Machine-learning estimates, not calculations

Q: What does estimated DFT-HSE06 give for the ($\mathrm{F_{i}}$–$\mathrm{Mg_{Ti}}$) defect complex in anatase TiO$_{2}$ in I4$_{1}$/amd (remark: shallow levels aren't counted)?
A: The charge-state transition level (+/0) referenced to the VBM is 0.8 eV.

Task: estimate the estimated DFT-HSE06 result for Ba on Ga's site next to C on As's site in zinc-blende GaAs in F-43m (remark: shallow levels aren't counted).
Answer: charge-state transition level (0/-) referenced to the VBM 0.46 eV

Task: estimate the ML-estimated DFT-HSE06 result for the ($\mathrm{H_{i}}$–$\mathrm{Be_{Mo}}$) defect complex in 2H-MoS$_{2}$ (remark: shallow levels aren't counted).
Answer: charge-state transition level (0/-) referenced to the VBM 0.03 eV

Q: What does surrogate DFT-HSE06 give for W on Al's site next to a vacancy of O in theta-Al2O3 in C2/m (remark: shallow levels aren't counted)?
A: The charge-state transition level (+/0) referenced to the VBM is 4.3 eV.

Task: estimate the surrogate DFT-HSE06 result for the ($\mathrm{Zn_{Zr}}$–$\mathrm{Li_{Hf}}$) defect complex in ordered Hf$_{0.5}$Zr$_{0.5}$O$_{2}$ in Pc (ordered alloy structure) (remark: shallow levels aren't counted).
Answer: charge-state transition level (0/-) referenced to the VBM 1.05 eV

Task: estimate the ML-estimated DFT-HSE06 result for Ga on La's site next to interstitial Co in rhombohedral LaAlO3 in R-3c (remark: shallow levels aren't counted).
Answer: charge-state transition level (-/2-) referenced to the VBM 4.72 eV

Task: estimate the ML-predicted DFT-HSE06 result for the ($\mathrm{Li_{i}}$–$\mathrm{Fe_{i}}$) defect complex in alpha-quartz SiO$_{2}$ in P3$_{2}$21 (remark: shallow levels aren't counted).
Answer: charge-state transition level (+/-) referenced to the VBM 6.43 eV

Task: estimate the ML-estimated DFT-HSE06 result for the ($\mathrm{Se_{O}}$–$\mathrm{C_{Hf}}$) defect complex in o-HfO$_{2}$ in Pca2$_{1}$ (remark: shallow levels aren't counted).
Answer: charge-state transition level (5-/6-) referenced to the VBM 5.94 eV

Task: estimate the surrogate DFT-HSE06 result for the ($\mathrm{O_{Si}}$–$\mathrm{B_{Si}}$) defect complex in Si (remark: shallow levels aren't counted).
Answer: charge-state transition level (+/0) referenced to the VBM 0.62 eV

Task: estimate the ML-predicted DFT-HSE06 result for La on Ge's site next to Se on O's site in alpha-quartz GeO2 in P3121 (remark: shallow levels aren't counted).
Answer: charge-state transition level (0/-) referenced to the VBM 3.01 eV

Q: What does surrogate DFT-HSE06 give for the ($\mathrm{v_{Al}}$–$\mathrm{Fe_{Al}}$) defect complex in AlN (remark: shallow levels aren't counted)?
A: The charge-state transition level (2-/3-) referenced to the VBM is 2.89 eV.

Q: What does surrogate DFT-HSE06 give for the ($\mathrm{Mn_{i}}$–$\mathrm{I_{O}}$) defect complex in zircon (ZrSiO$_{4}$) (remark: shallow levels aren't counted)?
A: The charge-state transition level (0/-) referenced to the VBM is 5.56 eV.

Q: What does surrogate DFT-HSE06 give for Ba on Ga's site next to Ti on In's site in InGaZnO4 in P2/m (an ordered alloy) (remark: shallow levels aren't counted)?
A: The charge-state transition level (2+/+) referenced to the VBM is 0.54 eV.

Q: What does estimated DFT-HSE06 give for the ($\mathrm{v_{O}}$–$\mathrm{Se_{O}}$) defect complex in ZnO (remark: shallow levels aren't counted)?
A: The charge-state transition level (2+/0) referenced to the VBM is 1.63 eV.

Task: estimate the surrogate DFT-HSE06 result for La on Ga's site next to a vacancy of O in beta-Ga2O3 in C2/m (remark: shallow levels aren't counted).
Answer: charge-state transition level (2+/0) referenced to the VBM 3.02 eV

Task: estimate the ML-DFT-HSE06 result for the ($\mathrm{I_{O}}$–$\mathrm{Hf_{La}}$) defect complex in hexagonal La$_{2}$O$_{3}$ in P-3m1 (remark: shallow levels aren't counted).
Answer: charge-state transition level (4+/2+) referenced to the VBM 0.81 eV

Q: What does surrogate DFT-HSE06 give for the ($\mathrm{Fe_{i}}$–$\mathrm{Li_{Ga}}$) defect complex in GaN (remark: shallow levels aren't counted)?
A: The charge-state transition level (0/-) referenced to the VBM is 2.08 eV.

Task: estimate the ML-DFT-HSE06 result for the ($\mathrm{S_{C}}$–$\mathrm{Ba_{C}}$) defect complex in cubic diamond (C) (remark: shallow levels aren't counted).
Answer: charge-state transition level (-/2-) referenced to the VBM 5.14 eV

Q: What does ML-DFT-HSE06 give for Ga on Mg's site next to P on O's site in MgO in Fm-3m (remark: shallow levels aren't counted)?
A: The charge-state transition level (+/0) referenced to the VBM is 2.13 eV.

Task: estimate the ML-DFT-HSE06 result for Cl on O's site next to interstitial Fe in bixbyite In2O3 in Ia-3 (remark: shallow levels aren't counted).
Answer: charge-state transition level (2+/+) referenced to the VBM 2.08 eV

Q: What does estimated DFT-HSE06 give for Y on Ge's site next to interstitial N in zinc-blende SiGe in F-43m (an ordered alloy) (remark: shallow levels aren't counted)?
A: The charge-state transition level (0/-) referenced to the VBM is 0.73 eV.

Q: What does ML-DFT-HSE06 give for Sr on Si's site next to Te on O's site in Si2N2O in Cmc21 (remark: shallow levels aren't counted)?
A: The charge-state transition level (3+/+) referenced to the VBM is 0.85 eV.

Q: What does ML-estimated DFT-HSE06 give for the ($\mathrm{Ni_{i}}$–$\mathrm{Co_{i}}$) defect complex in 4H-SiC (remark: shallow levels aren't counted)?
A: The charge-state transition level (+/0) referenced to the VBM is 2.27 eV.

Task: estimate the ML-estimated DFT-HSE06 result for the ($\mathrm{Pt_{Ge}}$–$\mathrm{Hf_{Ge}}$) defect complex in Ge (remark: shallow levels aren't counted).
Answer: charge-state transition level (+/0) referenced to the VBM 0.03 eV